Output of a DFT surrogate for materials that may not exist

KW<sub>3</sub>Te<sub>3</sub>(12-30) surface in P6<sub>3</sub>/m, no. 176
functional: ML-r2SCAN+rVV10
electron work function: 3.5 eV

CuAl<sub>3</sub>Se(10-13) surface in P-3m1, no. 164
functional: ML-r2SCAN
electron work function: 4.4 eV

LuV<sub>30</sub>C<sub>30</sub>H(3-1-21) surface in R-3, no. 148
functional: ML-r2SCAN
electron work function: 4.0 eV

Mg<sub>2</sub>Al<sub>3</sub>Sn(11-23) surface in R-3m, no. 166
functional: ML-r2SCAN
electron work function: 3.9 eV